Output of a DFT surrogate for known or invented materials (not calculations):

We ran ML-r2SCAN meta-GGA on the Zr8Nb(001) surface (I4/mmm, no. 139) and found that its work function is 3.3 eV.
When the Ta7Si(102) surface (P4/mmm, no. 123) is calculated with ML-r2SCAN meta-GGA, the work function is 4.2 eV.
We ran ML-r2SCAN meta-GGA on the Y4Al3Ni4Mo(221) surface (P1, no. 1) and found that its work function is 3.5 eV.
When the (0001) surface of CuSnTe2 (R-3m) is calculated with ML-RPBE, the work function is 4.5 eV.